Estimates, from a fitted model

Columns: ML-estimated coefficient of linear thermal expansion [ppm/°C]; ML-estimated formation enthalpy [eV/atom]; ML-estimated heat conductivity [W/(m K)]; ML-estimated Debye temperature [K]
NaFe5O8 = 10.5 -1.7 5.6 521
MnBr = 25.6 -0.8 2.43 178
AuNiO = 10.5 -0.55 15.3 226
NaAlGeO4 = 9.8 -2.6 3.64 430
INi = 23.4 -0.23 13.2 161
Mg(CAu)2 = 14.3 0.31 9.1 221
Ca0.9Mg0.1SiN2 = 6.3 -1.4 7.6 695
Zr4AlN3 = 8.6 -1.6 10.5 540
Mn0.97Mg0.0184Ni0.0016Ca0.01SiO3 = 9.8 -2.8 2.85 560
BaV2S6 = 13.7 -1.2 1.41 235
Mg3.49Y0.01Sb1.6Bi0.4 = 21.6 -0.45 1.38 219
MnO0.4S0.6 = 10.9 -1.4 3.09 333
In2CrC3 (#36) = 6.7 0.32 15.4 417
Al6Ge2Pb2S2O21 = 5.8 -2.4 1.94 429
K5NaGe4Mo2O17 = 21.1 -2.1 1.60 327
HfBr2Al = 18.7 -1.1 2.95 175